Estimated by a model fitted to DFT

Calculations on P41212 Ti5Si4(100) on P63/mmc ScAl3C3(0001) with ML-r2SCAN+rVV10 (remark: this method failed a lab check: work of separation) yield a work of separation of 3.09 J/m².
Calculations on Ba2Bi2O5(100) grown on hexagonal ZnS(10-10) [4H polytype] with ML-r2SCAN+rVV10 yield a work of separation of 0.58 J/m².
With ML-r2SCAN+rVV10, we obtain for W(110) deposited on Ni2Si(100) (remark: this method has passed no lab check, and failed one on pairs that react) a work of separation of 4.39 J/m².
Calculations on ZnSnP2(100) grown on Ge(100) with ML-r2SCAN+rVV10 yield a work of separation of 1.37 J/m².
With ML-r2SCAN+rVV10, we obtain for RuAl(110) grown on Ca3BiN(110) (remark: this method failed a lab check: work of separation) a work of separation of 1.22 J/m².
With ML-r2SCAN+rVV10, we obtain for Im-3m Li(100) on Pmc21 ScAlN2(100) [wurtzite (11-20)] (remark: this method failed a lab check: work of separation) a work of separation of 1.55 J/m².
Calculations on V3Sb(110) grown on InBO3(10-11) with ML-r2SCAN+rVV10 (remark: this method failed a lab check: work of separation) yield a work of separation of 2.84 J/m².
Calculations on YSe(100) grown on V3Si(100) with ML-r2SCAN+rVV10 yield a work of separation of 1.94 J/m².
Calculations on ScSi(111) grown on HfN(100) with ML-r2SCAN+rVV10 yield a work of separation of 2.09 J/m².
Calculations on LaS(100) grown on RbAgO(110) with ML-r2SCAN+rVV10 (remark: this method failed a lab check: work of separation) yield a work of separation of 0.99 J/m².
With ML-r2SCAN+rVV10, we obtain for Ni3N(0001) grown on Bi2GeO5(100) (remark: this method failed a lab check: work of separation) a work of separation of 1.75 J/m².
Calculations on NbC(100) grown on NaHoS2(10-11) with ML-r2SCAN+rVV10 (remark: this method failed a lab check: work of separation) yield a work of separation of 0.6 J/m².